Estimated by a model fitted to DFT

When orthorhombic OsP2(101) with a chalcopyrite MgGeP2(001) overlayer is calculated with estimated r2SCAN+rVV10, the work of separation is 2.34 J/m².
When cubic V3Sn(110) with a tetragonal Pd4S(001) overlayer is calculated with estimated r2SCAN+rVV10, the work of separation is 5.68 J/m².
We ran estimated r2SCAN+rVV10 on hexagonal MoP(10-11) with a tetragonal ZrH2(101) overlayer and found that its work of separation is 3.06 J/m².
When monoclinic SrAl4O7(110) with a SiC(111)B [F-43m] overlayer is calculated with estimated r2SCAN+rVV10, the work of separation is 2.45 J/m².
We ran estimated r2SCAN+rVV10 on trigonal ZrSe2(0001) with an orthorhombic Si2CN4(100) overlayer and found that its work of separation is 0.31 J/m².
We ran estimated r2SCAN+rVV10 on cubic Ir(111) with a tetragonal CuAl2(110) overlayer and found that its work of separation is 5.01 J/m².
When fcc Cu(100) with an α-Ta(110) overlayer is calculated with estimated r2SCAN+rVV10, the work of separation is 3.96 J/m².
When CuZn(110) on Li2CO3(001) (zabuyelite structure) is calculated with estimated r2SCAN+rVV10 (remark: this method failed a lab check: a work of adhesion's change between two substrates), the work of separation is 0.39 J/m².